In₄SnSe₄ [Pa-3], (111) surface plane by ML-r²SCAN -> ionization potential 5.58 eV
single-layer α-In₂Se₃ (octahedral In down) contacted by TaS₂ by ML-r2SCAN+rVV10 -> unrelaxed work of separation 0.26 J/m²